Predictions of a model fitted to DFT (not calculations)

When K8Na3Sr4AgCl20 (P1, triclinic) is calculated with ML-r2SCAN+rVV10, the electron band mass is 0.56 m_e.
We ran ML-r2SCAN on the (01-12) surface of CaMg2Ag2Ge2 (R-3m) and found that its work function is 3.28 eV.
When CeMg2H7 (P41212) is calculated with ML-r2SCAN (remark: without LO-TO splitting), the highest Γ-point phonon frequency is 1384 cm-1.
When a Be vacancy defect (Vac_Be) in BePdAs2O7 (Imma, orthorhombic) (under the most favorable growth conditions for the defect) is calculated with ML-r2SCAN with HSE06 band edges (remark: further charges may be stable), the formation energy with the Fermi level at midgap is 0.99 eV.